Estimates for ideal, clean interfaces

hexagonal niobium gallium carbide (0001) deposited on cubic Cu3VS4(110) by ML-predicted r2SCAN+rVV10 (remark: this method failed a lab check: work of separation) => work per unit area to separate the interface into two free surfaces 3.1 J/m^2
film of thallium(0001) on strontium fluoride (110) (fluorite structure) by ML-predicted r2SCAN+rVV10 (remark: this method failed a lab check: a work of adhesion's change between two substrates) => reversible work per unit area to separate the interface into two free surfaces 0.3 J/m^2
Fm-3m Co(100) on I4/mmm Ba2PbO4(112) by ML-predicted r2SCAN+rVV10 (remark: this method failed a lab check: work of separation) => work per unit area to separate the interface into two free surfaces 2.1 J/m^2
monoclinic gallium oxide (100) deposited on cubic ruthenium monosilicide (100) by ML-predicted r2SCAN+rVV10 => work per unit area to separate the interface into two free surfaces 0.9 J/m^2
indium monoselenide (0001) [P63/mmc] deposited on cubic germanium(110) by ML-predicted r2SCAN+rVV10 => work per unit area to separate the interface into two free surfaces 0.2 J/m^2
cubic Co2MnSi(110) deposited on rhombohedral lanthanum aluminate (10-14) by ML-predicted r2SCAN+rVV10 (remark: this method failed a lab check: work of separation) => work per unit area to separate the interface into two free surfaces 1.3 J/m^2
tetragonal copper gallium diselenide (110) deposited on β-Ba2TiO4(10-1) by ML-predicted r2SCAN+rVV10 => work per unit area to separate the interface into two free surfaces 1.1 J/m^2
Fd-3m PrPt2(110) on Pnma ZrGe(110) by ML-predicted r2SCAN+rVV10 => work per unit area to separate the interface into two free surfaces 3.3 J/m^2